ML-r2SCAN predicts that La5Mg4In in P4/mmm, No. 123 has an absorptive part of the interband relative permittivity at 5 eV of 4.4.
ML-r2SCAN gives skutterudite EuRu4Sb12 an absorptive part of the interband relative permittivity at 5 eV of 11.
ML-r2SCAN gives YTi6Al4Ga2Fe9 in R3 an absorptive part of the interband relative permittivity at 5 eV of 9.
ML-r2SCAN gives Sc7Ta31TiRu7C18 in P-6m2, No. 187 an absorptive part of the interband relative permittivity at 5 eV of 11.